Machine-learning estimates, not calculations

ML-predicted hybrid DFT (HSE06) gives a Cl–Li defect pair (Cl_C–Li_i) in 4H-silicon carbide a binding energy (positive if they attract) (between neutral defects) of 1.8 eV.

ML-predicted hybrid DFT (HSE06) gives a Hf–C defect pair (Hf_Al–C_i) in alpha-alumina (space group R-3c, No. 167) a binding energy (positive if they attract) (Fermi level at mid-gap) of 0.91 eV.

estimated hybrid DFT (HSE06) predicts that the complex formed by Hf-site Mg and vanadium at an interstitial site in monoclinic hafnium oxide (remark: shallow levels aren't counted) has a transition level above valence band (+1/0) of 3.18 eV.

ML-predicted hybrid DFT (HSE06) predicts that a Hf–P defect pair (Hf_Al–P_N) in aluminum nitride (AlN) has a binding energy (positive if they attract) (Hf_Al(0) + P_N(0) → Hf_Al–P_N(0)) of 0.3 eV.